AgZn$_2$BO$_4$ (space group I$\bar{4}$2m) / ML-r2SCAN / E$_b$ (hole polaron) 197 meV
K$_2$TcBr$_2$Cl$_4$ (space group C2/m) / ML-r2SCAN shifted to the HSE06 gap + SOC / direct optical absorption onset E$_{onset}$ at 1 μm⁻¹ 2.9 eV